# A fitted model's guesses for possibly hypothetical materials

Calculations on orthorhombic KAuNpSe3 (space group Cmcm, #63) with ML-r2SCAN+rVV10 yield a formation energy of -1.28 eV atom⁻¹.
Calculations on orthorhombic MgAgZn (space group Cmcm, #63) with ML-DFT (r2SCAN) yield a modulus of rigidity of 34.0 GPa.